1. Na1 O6 Pt3 in Cmc21: ML-r²SCAN (remark: without LO-TO splitting) top zone-centre optical mode 700 cm-1
2. Ba2 Hf1 Te4 in I4/mmm: ML-r2SCANh (remark: without LO-TO splitting) top zone-centre optical mode 172 cm-1
3. Ba1 Cl2 F8 in I-4: ML-r²SCAN (remark: without LO-TO splitting) top zone-centre optical mode 625 cm-1
4. IrP2 (iridium diphosphide) in Pnnm: ML-HSE06 (remark: without LO-TO splitting) top zone-centre optical mode 534 cm-1
5. Al1 C1 Li1 in R-3m: ML-r²SCAN (remark: without LO-TO splitting) top zone-centre optical mode 705 cm-1
6. K1 La1 S4 Si1 in Pc: ML-r2SCAN+rVV10 (remark: without LO-TO splitting) top zone-centre optical mode 561 cm-1
7. Ca1 Mg1 O8 Si3 in P-1: ML-r²SCAN (remark: without LO-TO splitting) top zone-centre optical mode 1131 cm-1
8. ordered K1.5Na0.5SeO4 in P-3m1: ML-r²SCAN (remark: without LO-TO splitting) top zone-centre optical mode 931 cm-1
9. Ag2 Ti1 in I4/mmm: ML-r²SCAN (remark: without LO-TO splitting) top zone-centre optical mode 234 cm-1
10. P1 Rh1 Se1 in P213: ML-r²SCAN (remark: without LO-TO splitting) top zone-centre optical mode 400 cm-1
11. Co4 Ga4 Hf3 Mg8 Mn2 in P4mm: ML-r²SCAN (remark: without LO-TO splitting) top zone-centre optical mode 325 cm-1
12. Cl12 Fe1 Nb2 in P-1: ML-r2SCAN+U+rVV10 (remark: without LO-TO splitting) top zone-centre optical mode 403 cm-1
13. As1 Mg1 Nb1 O6 in P2/m: ML-PBE0 (remark: without LO-TO splitting) top zone-centre optical mode 858 cm-1
14. Cs1 Mo1 O8 S2 in P-42m: ML-r2SCAN+U (remark: without LO-TO splitting) top zone-centre optical mode 1244 cm-1
15. Mg4CdSe5 in P-1: ML-r2SCAN+rVV10 (remark: without LO-TO splitting) top zone-centre optical mode 301 cm-1
16. K2Ca6Zn3Mo2O16 in P1: ML-r²SCAN (remark: without LO-TO splitting) top zone-centre optical mode 791 cm-1